Surrogate-model predictions

{"compound": "monoclinic HfO2", "space_group": "P21/c", "system": "one Cu atom in place of a host Hf atom next to one La atom in place of a host Hf atom", "method": "ML-HSE06", "remark": "shallow levels aren't counted", "ε(-1/-2) measured down from the conduction band edge [eV]": 4.18}